Q: What does ML-r2SCAN give for a-In11S19Sb43Te27 (remark: a learned potential made the glass)?
A: The static relative permittivity is 38.8.

Task: estimate the ML-r2SCAN result for a-Y0.98Mg0.02O1.49 (remark: a learned potential made the glass).
Answer: static relative permittivity 18.0

Q: What does ML-r2SCAN give for amorphous Sb56As26In18 oxide (remark: a learned potential made the glass)?
A: The static relative permittivity is 13.7.

Task: estimate the ML-r2SCAN result for amorphous Ti51Si35W14 oxide (remark: a learned potential made the glass).
Answer: static relative permittivity 11.2

Task: estimate the ML-r2SCAN result for a-Al0.63Si0.37OxNy (N/(N+O) = 0.19) (remark: a learned potential made the glass).
Answer: static relative permittivity 7.6

Task: estimate the ML-r2SCAN result for a-Si0.85Al0.1Zr0.05OxNy (N/(N+O) = 0.66) (remark: a learned potential made the glass).
Answer: static relative permittivity 8.1

Task: estimate the ML-r2SCAN result for a-P0.44Nb0.36Ta0.2O2.5 (remark: a learned potential made the glass).
Answer: static relative permittivity 13.3

Q: What does ML-r2SCAN give for amorphous Si69La27Mg4 oxynitride with 42% N (remark: a learned potential made the glass)?
A: The static relative permittivity is 12.4.

Q: What does ML-r2SCAN give for a-Al2O3-MgO-SiO2 (26.6 mol% MgO and 17.2 mol% SiO2, balance Al2O3) (remark: a learned potential made the glass)?
A: The static relative permittivity is 8.2.

Q: What does ML-r2SCAN give for amorphous Zn61Si24La15 oxide (remark: a learned potential made the glass)?
A: The static relative permittivity is 12.7.

Task: estimate the ML-r2SCAN result for amorphous Si62Ge20Sc18 oxide (remark: a learned potential made the glass).
Answer: static relative permittivity 5.74

Q: What does ML-r2SCAN give for amorphous Hf67Nb18Si15 oxide (remark: a learned potential made the glass)?
A: The static relative permittivity is 16.5.

Task: estimate the ML-r2SCAN result for amorphous B55N14Zr21H10 at 2.615 g/cm³ (remark: a learned potential made the glass).
Answer: static relative permittivity 17.0

Task: estimate the ML-r2SCAN result for amorphous GeO2/Ga2O3-doped WO3 (12.1 mol% GeO2 and 9.9 mol% Ga2O3) (remark: a learned potential made the glass).
Answer: static relative permittivity 8.9

Q: What does ML-r2SCAN give for amorphous Ge12Se58Te22S8 (remark: a learned potential made the glass)?
A: The static relative permittivity is 12.9.

Task: estimate the ML-r2SCAN result for a-SiO2-La2O3-B2O3-GeO2 (16.1 mol% La2O3, 12.9 mol% B2O3 and 7.7 mol% GeO2, balance SiO2) (remark: a learned potential made the glass).
Answer: static relative permittivity 8.5

Q: What does ML-r2SCAN give for amorphous Mo71La29 oxide (remark: a learned potential made the glass)?
A: The static relative permittivity is 14.7.

Q: What does ML-r2SCAN give for a-Y2O3-Na2O (33 mol% Na2O, balance Y2O3) (remark: a learned potential made the glass)?
A: The static relative permittivity is 15.0.

Q: What does ML-r2SCAN give for a-B0.51Si0.34Al0.15OxNy (N/(N+O) = 0.14) (remark: a learned potential made the glass)?
A: The static relative permittivity is 4.34.

Task: estimate the ML-r2SCAN result for a-B2O3-MgO-Ta2O5-SiO2 (31.9 mol% B2O3, 9.9 mol% Ta2O5 and 8.5 mol% SiO2, balance MgO) (remark: a learned potential made the glass).
Answer: static relative permittivity 7.8

Q: What does ML-r2SCAN give for a-As62Ga38 (remark: a learned potential made the glass)?
A: The static relative permittivity is 16.8.

Task: estimate the ML-r2SCAN result for amorphous Ga67Si33 oxide (remark: a learned potential made the glass).
Answer: static relative permittivity 8.1

Q: What does ML-r2SCAN give for amorphous Hf42Ba27Fe26Nb5 oxide (remark: a learned potential made the glass)?
A: The static relative permittivity is 15.6.

Task: estimate the ML-r2SCAN result for amorphous Zr35Co33Y32 oxide (remark: a learned potential made the glass).
Answer: static relative permittivity 19.8

Q: What does ML-r2SCAN give for amorphous Sn56Ge22In22 oxide (remark: a learned potential made the glass)?
A: The static relative permittivity is 13.8.

Task: estimate the ML-r2SCAN result for amorphous Te66Ba34 oxide (remark: a learned potential made the glass).
Answer: static relative permittivity 15.0

Task: estimate the ML-r2SCAN result for a-Al0.58Hf0.25Si0.17OxNy (N/(N+O) = 0.4) (remark: a learned potential made the glass).
Answer: static relative permittivity 12.1

Task: estimate the ML-r2SCAN result for amorphous Zn49S26Pb25 oxide (remark: a learned potential made the glass).
Answer: static relative permittivity 13.1

Q: What does ML-r2SCAN give for a-Zn0.51In0.49O1.245 (remark: a learned potential made the glass)?
A: The static relative permittivity is 14.6.

Q: What does ML-r2SCAN give for amorphous As10Ge4Sn86 (remark: a learned potential made the glass)?
A: The static relative permittivity is 26.7.

Task: estimate the ML-r2SCAN result for a-Sn0.56In0.26Ga0.18O1.78 (remark: a learned potential made the glass).
Answer: static relative permittivity 14.6

Task: estimate the ML-r2SCAN result for melt-quenched amorphous YLaAlOx (Y:La:Al = 84:8:8) (remark: a learned potential made the glass).
Answer: static relative permittivity 18.3